Estimates, from a fitted model

Columns: ML-estimated fundamental gap [eV]; ML-estimated enthalpy of formation ΔH_f [eV/atom]; ML-estimated Debye temperature Θ_D [K]; ML-estimated highest phonon frequency [cm-1]
Ca₅N₆Sn₂ is 1.8, -0.84, 460, 657
Na₁.₄₄Ba₁.₅₆CdSb₂ (Pmc2₁) is 0.69, -0.79, 190, 181
BaS₀.₉₆Te₀.₀₄ is 3.6, -2.39, 240, 185
AsCs₃Se₄ is 2.1, -1.01, 120, 290
H₅Sb is 5.7, 0.27, 170, 2329
Cs₀.₉₄Rb₀.₀₆SnI₃ is 1.3, -1.03, 120, 87.5
Li₀.₅Zn₀.₅Ge₁.₆Ga₀.₄N₃ (Cmc2₁) is 3.4, -0.48, 590, 853
Ce₀.₈Gd₀.₂O₂ is 3.1, -3.79, 440, 536
BaLa₁.₆Y₀.₄NiO₅ (Immm) is 2.5, -3.02, 350, 742
CuGeS₆Zn₃ is 2.5, -0.75, 330, 403
Eu0.75Ba0.25Ag0.95TeF is 1.7, -2.07, 190, 238
Rb₃.₇₆Cs₀.₂₄CdI₆ is 4.0, -1.48, 100, 136
Pb0.9Sr0.1Se is 0.43, -0.64, 170, 68.8
Ce2Te0.95As0.05O2 is 2.1, -3.25, 270, 390
CuSb₀.₉₄As₀.₀₆S₂ is 1.4, -0.31, 270, 345
SmB(AsO4)2 is 5.2, -2.34, 440, 1069